SnS monolayer supported on Ti(11-20) | ML-r2SCAN+rVV10 | unrelaxed interfacial cleavage energy: 5.59 J/m^2
PdSe2 monolayer supported on Ru(11-20) | ML-r2SCAN+rVV10 | unrelaxed interfacial cleavage energy: 5.27 J/m^2
PtSe2 monolayer supported on IrTe2 | ML-r2SCAN+rVV10 | unrelaxed interfacial cleavage energy: 0.38 J/m^2
MoSSe monolayer (S side down) supported on Zr(0001) | ML-r2SCAN+rVV10 | unrelaxed interfacial cleavage energy: 3.19 J/m^2
PtS2 monolayer supported on Pd(110) | ML-r2SCAN+rVV10 | unrelaxed interfacial cleavage energy: 1.86 J/m^2
BiOI monolayer supported on IrO2(110) | ML-r2SCAN+rVV10 | unrelaxed interfacial cleavage energy: 0.72 J/m^2
monolayer HfSe2 on TiN(100) | ML-r2SCAN+rVV10 | unrelaxed interfacial cleavage energy: 0.90 J/m^2
monolayer SnO on V(110) | ML-r2SCAN+rVV10 | unrelaxed interfacial cleavage energy: 1.79 J/m^2
WS2 monolayer supported on CoSi2(110) | ML-r2SCAN+rVV10 | unrelaxed interfacial cleavage energy: 0.45 J/m^2
monolayer MoS2 on Co(0001) | ML-r2SCAN+rVV10 | unrelaxed interfacial cleavage energy: 1.32 J/m^2
monolayer MoSe2 on ZrSiS | ML-r2SCAN+rVV10 | unrelaxed interfacial cleavage energy: 0.30 J/m^2
PtTe2 monolayer supported on Sb(0001) | ML-r2SCAN+rVV10 | unrelaxed interfacial cleavage energy: 0.31 J/m^2
WSSe monolayer (S side down) supported on V(110) | ML-r2SCAN+rVV10 | unrelaxed interfacial cleavage energy: 1.90 J/m^2
PdS2 monolayer supported on PtTe | ML-r2SCAN+rVV10 | unrelaxed interfacial cleavage energy: 0.32 J/m^2
GaS monolayer supported on Pt(110) | ML-r2SCAN+rVV10 | unrelaxed interfacial cleavage energy: 1.27 J/m^2
α-In2Se3 monolayer (tetrahedral In down) supported on Os(0001) | ML-r2SCAN+rVV10 | unrelaxed interfacial cleavage energy: 2.60 J/m^2